Estimates from a network trained on simulations for materials that may not exist.

K5Ho4Si4O16F [I-4] by ML-r2SCAN (remark: without LO-TO splitting) => highest zone-center phonon 982 cm⁻¹